* film of V$_2$AlC(0001) [P6$_3$/mmc] on BeTe(110) [F-43m]: ML-r2SCAN+rVV10 with HSE06 band edges (remark: this method failed a lab check) n-type Schottky barrier 0.97 eV
* PrEuIn$_2$I$_8$Br$_3$ (No. 1): ML-r2SCAN+rVV10 (remark: without LO-TO splitting) highest-frequency Γ mode without LO–TO splitting 197 1/cm
* a-W–Si–Se (79 at.% W, 5 at.% Si and 16 at.% Se): ML-r2SCAN with HSE06's shift (remark: a learned potential made the glass; this method failed a lab check) predicted band gap energy by the Tauc method 2.68 eV
* SrCu2GeF8 (P2/m): ML-DFT-r2SCAN static relative permittivity 8.1
* amorphous As24Ga12Se64: ML-r2SCAN+D3 (remark: a learned potential made the glass) formation energy -0.17 eV per atom
* Cr$_3$Pd/amorphous HfO$_2$: ML-DFT-r2SCAN (remark: a learned potential made the glass) rigid work of separation 2.27 J m-2
* monolayer BiOCl on Y(10-10): ML-r2SCAN+rVV10 with HSE06 band edges (remark: this method failed a lab check) n-type Schottky barrier 0.42 eV
* LaCuO2 (Immm): ML-DFT-r2SCAN enthalpy of formation -2.42 eV per atom
* Ca$_2$BN$_2$H (103) surface (No. 139): ML-DFT-r2SCAN surface energy σ 0.86 J m-2
* Nd$_3$SbO$_6$(SiO$_3$) (No. 173): ML-DFT-r2SCAN electronic dielectric constant 3.77
* LaCo$_6$As$_4$ (lanthanum cobalt arsenide) (No. 14), Co_As + As_Co antisite pair, charge: 0: ML-r2SCAN+rVV10 antisite pair formation energy (nearby sites) 2.71 eV
* Ni4Zn3Si (P4/mmm): ML-DFT-r2SCAN K$_0$ 181 GPa
* Mg-Pd-Zn compound MgPd$_2$Zn (No. 225), neutral missing palladium atom, palladium-rich environment: ML-DFT-r2SCAN energy of formation 1.43 eV
* Ti3Nb5AlIn2 (Pm-3m): ML-DFT-r2SCAN (remark: without LO-TO splitting) highest-frequency Γ mode without LO–TO splitting 294 1/cm
* Co-Mn-Ga compound CoMnGa$_2$ (No. 123): ML-DFT-r2SCAN shear modulus 72 GPa
* a-As–Sb–Te–Se (4 at.% As, 40 at.% Sb, 18 at.% Te and 38 at.% Se): ML-r2SCAN+rVV10 (remark: a learned potential made the glass) E 20.1 GPa
* amorphous Fe55Mg34Nb7Co4: ML-DFT-r2SCAN (remark: a learned potential made the glass) mass per unit volume 5.22 g/cm^3
* W3Pd on amorphous HfO2: ML-DFT-r2SCAN (remark: a learned potential made the glass) rigid work of separation 2.26 J m-2
* Ba$_2$NpO$_4$ (barium neptunium oxide) (No. 139): ML-DFT-r2SCAN effective hole mass 3.19 m0
* ScGeNbO$_6$ (No. 33): ML-DFT-HSE06 predicted bandgap energy 4.75 eV
* amorphous Ta52Sc48 oxide: ML-r2SCAN with HSE06's shift (remark: a learned potential made the glass; this method failed a lab check) predicted band gap energy by the Tauc method 4.87 eV
* Ba$_2$ZrS$_4$ (barium zirconium sulfide) (No. 62), niobium-on-zirconium substitution: ML-r2SCAN+rVV10 with HSE06 band edges (remark: further charges may be stable) E(+/0) - E$_{VBM}$ 2.24 eV
* film of LaCd(100) [Pm-3m] on BP(110) [F-43m]: ML-r2SCAN+rVV10 with HSE06 band edges (remark: this method failed a lab check) n-type Schottky barrier 1.24 eV
* junction between KTaO$_3$ and Sr$_{0.5}$Pb$_{0.5}$Hf$_{0.25}$Ti$_{0.75}$O$_3$, strained to SrZrO$_3$ (001): an ML model of a dielectric-dependent hybrid + spin-orbit coupling (remark: this method failed a lab check) valence band step from the second layer to the first layer -0.64 eV
* C$_6$H$_{10}$Ba$_2$O$_{12}$S$_2$ (No. 11), barium diffusing interstitially, ion charge: 2, path: the easiest: ML-r2SCAN on a learned potential's paths diffusion barrier 1.37 eV
* NiPt2Si3 (P222): ML-DFT-r2SCAN shear modulus 82 GPa
* largely disordered LaTc on amorphous Al2O3: ML-DFT-r2SCAN (remark: a learned potential made the glass) rigid work of separation 3.35 J m-2
* junction between β-Al$_{1.25}$In$_{0.5}$Ga$_{0.25}$O$_3$ and β-Al$_{0.75}$Ga$_{1.25}$O$_3$, strained to β-Al$_{0.5}$Ga$_{1.5}$O$_3$ (001): an ML model of a dielectric-dependent hybrid + spin-orbit coupling (remark: this method failed a lab check) conduction band step from the first layer to the second layer 0.24 eV
* Si$_7$PdC$_{16}$Se$_{16}$ (No. 12): ML-DFT-HSE06 predicted bandgap energy 0.63 eV
* RuAl(110)/LaOBr(001) (matlockite type): ML-r2SCAN+rVV10 (remark: this method failed a lab check) interface separation energy 0.45 J m-2
* Ag$_2$Ti$_2$O$_5$ (silver titanium oxide) (No. 2): ML-DFT-r2SCAN shear modulus 25.2 GPa
* a-Y-La-O-N (cation ratio Y:La = 96:4, N/(N+O) = 0.25): ML-r2SCAN+rVV10 (remark: a learned potential made the glass) mass per unit volume 5.08 g/cm^3